Surrogate-model predictions

crystal  theory  remark  separation work [J/m2]
cubic magnesium oxide (100)/rhombohedral CuRhO₂(011̄2)  surrogate r²SCAN+rVV10  -  2.08
tetragonal calcium peroxide (001)/hexagonal aluminum nitride (112̄0)  surrogate r²SCAN+rVV10  -  0.87
rhombohedral PtTe(0001)/cubic thorium(111)  surrogate r²SCAN+rVV10  -  1.93
cubic NbRh₃(110)/monoclinic neodymium metaborate (101̄)  surrogate r²SCAN+rVV10  this method failed a lab check: work of separation  1.34